Estimates for ideal, clean interfaces

a film of orthorhombic BaPdS₂(110) on monoclinic Ga₂O₃(100) was studied in ML-r2SCAN+rVV10, where its work of separation equals 0.59 J/m².

a film of hexagonal Hf₅Si₃(101̄0) on tetragonal NbTe₄(110) was studied in ML-r2SCAN+rVV10, where its work of separation equals 2.28 J/m².

P6222 TaGe2(10-11) on P42/mnm MoO2(100) was studied in ML-r2SCAN+rVV10, where its work of separation equals 1.43 J/m².

Within ML-r2SCAN+rVV10, Fd-3m Ti2C(111) on Pmmn CuTe(001) is found to have a work of separation of 2.7 J/m².

Within ML-r2SCAN+rVV10, a film of cubic Co₂MnSn(111) on orthorhombic CaAg(001) is found to have a work of separation of 2.68 J/m².

Within ML-r2SCAN+rVV10, Pm-3m LaPd3(110) on Fm-3m BaF2(110) (remark: this method failed a lab check: work of separation) is found to have a work of separation of 1.35 J/m².

P63/mmc Ta2GaC(0001) on I41/amd CaCrO4(110) was studied in ML-r2SCAN+rVV10 (remark: this method failed a lab check: work of separation), where its work of separation equals 2.7 J/m².

a film of cubic Bi₁₂GeO₂₀(100) on tetragonal Ca₄Sb₂O(001) was studied in ML-r2SCAN+rVV10, where its work of separation equals 1.08 J/m².

a film of cubic TaN(100) on rhombohedral KLaO₂(0001) was studied in ML-r2SCAN+rVV10 (remark: this method failed a lab check: work of separation), where its work of separation equals 0.29 J/m².

a film of hexagonal Pt₂B(0001) on trigonal AlAsO₄(0001) was studied in ML-r2SCAN+rVV10 (remark: this method failed a lab check: work of separation), where its work of separation equals 1.01 J/m².

Within ML-r2SCAN+rVV10, a film of trigonal Co₂AlSi₂(0001) on hexagonal TiSe(101̄0) is found to have a work of separation of 1.25 J/m².

Within ML-r2SCAN+rVV10, a film of orthorhombic Co₂Si(100) on cubic GaN(100) (remark: this method failed a lab check: work of separation) is found to have a work of separation of 3.95 J/m².